ML-HSEsol gives Sr₂CeMgS₅ (space group Cmc2₁) (remark: without LO-TO splitting) a highest-frequency Γ mode without LO–TO splitting of 408 cm^-1.